Estimated by a model fitted to DFT

We ran ML-estimated r²SCAN+rVV10 on a Ni3Si (100) [Pm-3m]/Cu6Sn5 (100) [C2/c] stack and found that its work of separation is 3.5 J m-2.